# Properties predicted by machine learning for possibly hypothetical materials

* tetragonal Sc₄HfCo₅ (I4/m), (310) face: ML-r²SCAN+rVV10 work function 3.8 eV
* rhombohedral RaLaTa₂O₃N₃ (R3), (01-12) face: ML-DFT (r2SCAN) surface energy per unit area 1.3 J m⁻²
* amorphous Hf48Al28La24 oxide: ML-r²SCAN with HSE06's shift (remark: a learned potential made the glass; this method failed a lab check) estimated Tauc gap 5.7 eV
* orthorhombic MgGaON (Pca2₁), calculated at 300 K: ML-DFT (r2SCAN) κ_L (isotopically pure) 62 W/m·K